# Learned estimates of DFT results for real and hypothetical materials (not simulated directly)

Ga$_3$In$_{28}$ScO$_{48}$ [P$\bar{1}$] was studied in ML-r2SCAN shifted to the HSE06 gap, where its predicted onset above band gap equals 0.325 eV. Within ML-r2SCAN shifted to the HSE06 gap, PuLaTiO$_6$ [P$\bar{3}$1c] is found to have a predicted onset above band gap of 0.075 eV. InZn$_2$Ca$_2$KF$_{12}$ [Cc] was studied in ML-r2SCAN shifted to the HSE06 gap, where its predicted onset above band gap equals 0.762 eV. ordered LiSr$_{0.5}$Ca$_{0.5}$Sb [P$\bar{3}$m1] was studied in ML-r2SCAN+rVV10 shifted to the HSE06 gap, where its predicted onset above band gap equals 1.059 eV. Within ML-r2SCAN+U+rVV10 shifted to the HSE06 gap, CdIn$_2$Br$_4$ [Pbam] is found to have a predicted onset above band gap of 0.312 eV. ZrNa$_2$K$_2$Cl$_7$F [P2$_1$] was studied in ML-r2SCAN+rVV10 shifted to the HSE06 gap, where its predicted onset above band gap equals 0.076 eV. Sc2Ti7Co3P6O34 [P21/c] was studied in ML-r2SCAN+U shifted to the HSE06 gap, where its predicted onset above band gap equals 0.145 eV. SrGa16Co7Pt8O48 [P-421c] was studied in ML-r2SCAN+U shifted to the HSE06 gap, where its predicted onset above band gap equals 0.452 eV. InBAs4 [Cm] was studied in ML-r2SCAN shifted to the HSE06 gap, where its predicted onset above band gap equals 0.547 eV. Within ML-r2SCAN+U shifted to the HSE06 gap, CdS$_2$P$_2$O$_8$ [Pmm2] is found to have a predicted onset above band gap of 0.236 eV. Within ML-r2SCAN shifted to the HSE06 gap, lead tellurite [P2$_1$/m] is found to have a predicted onset above band gap of 0.250 eV. CaGeSe$_2$ [R$\bar{3}$m] was studied in ML-r2SCAN shifted to the HSE06 gap with spin–orbit coupling, where its predicted onset above band gap equals 0.134 eV. Within ML-r2SCAN shifted to the HSE06 gap, LaTl$_2$CsF$_6$ [R$\bar{3}$m] is found to have a predicted onset above band gap of 0.157 eV. Within ML-r2SCAN shifted to the HSE06 gap, lanthanum sulfide iodide [Pbca] is found to have a predicted onset above band gap of 0.189 eV. Rb2Ge2S7 [C2/c] was studied in ML-r2SCAN+rVV10 shifted to the HSE06 gap, where its predicted onset above band gap equals 0.159 eV. Within ML-r2SCAN+rVV10 shifted to the HSE06 gap, ordered Ba$_{1.75}$Ca$_{0.25}$AsCl [Pnma] is found to have a predicted onset above band gap of 0.081 eV. Within ML-r2SCAN+rVV10 shifted to the HSE06 gap, SnCa$_2$Te$_4$ [Pnma] is found to have a predicted onset above band gap of 0.336 eV. Within ML-r2SCAN shifted to the HSE06 gap, Ti$_6$Ra$_2$O$_{11}$N$_2$ [Cm] is found to have a predicted onset above band gap of 0.147 eV. MgK$_3$Cs$_4$Sb$_2$As [P$\bar{1}$] was studied in ML-r2SCAN+rVV10 shifted to the HSE06 gap, where its predicted onset above band gap equals 0.337 eV. Within ML-r2SCAN shifted to the HSE06 gap, LaMgN3 [C2/m] is found to have a predicted onset above band gap of 0.182 eV. Within ML-r2SCAN+U shifted to the HSE06 gap, Al₂Mn₂LaGeO₉ [P1̄, triclinic] is found to have a predicted onset above band gap of 0.123 eV. Sr3La2UN6 [C2/m] was studied in ML-r2SCAN shifted to the HSE06 gap, where its predicted onset above band gap equals 0.166 eV. GaCu$_2$AgF$_8$ [Cmmm] was studied in ML-r2SCAN+U shifted to the HSE06 gap, where its predicted onset above band gap equals 0.058 eV. C22H16Si2O14 [P-1] was studied in ML-r2SCAN+rVV10 shifted to the HSE06 gap, where its predicted onset above band gap equals 0.045 eV.